Predictions of a model fitted to DFT for real and hypothetical materials:

## In₀.₆₂₅Al₀.₃₇₅As₀.₈₁₂₅Sb₀.₁₈₇₅/AlₓGa₁₋ₓAs (x = 0.5625) on GaAs(110)
ML-HSE06+SOC results
remark: this method failed a lab check
hole barrier from the first layer into the second: 0.73 eV

## Ge/Al₀.₅Ga₀.₅As₀.₇₅P₀.₂₅ on AlAs(110)
ML-HSE06+SOC results
remark: this method failed a lab check
hole barrier from the first layer into the second: 0.99 eV